Estimates for ideal, clean interfaces

When orthorhombic WP₂ (021)/cubic TiW (111) [bcc (111)] is calculated with ML-predicted r2SCAN+rVV10, the interfacial work of separation is 5.11 J m⁻².
We ran ML-predicted r2SCAN+rVV10 on hexagonal MoS₂ (0001)/tetragonal Na₄OI₂ (001) and found that its interfacial work of separation is 0.24 J m⁻².
We ran ML-predicted r2SCAN+rVV10 on trigonal SiTe₂ (0001)/cubic Au (110) and found that its interfacial work of separation is 1.08 J m⁻².
We ran ML-predicted r2SCAN+rVV10 on P6/mmm TaB2(0001) on Pnnm InS(010) (remark: this method failed a lab check: work of separation) and found that its interfacial work of separation is 3.41 J m⁻².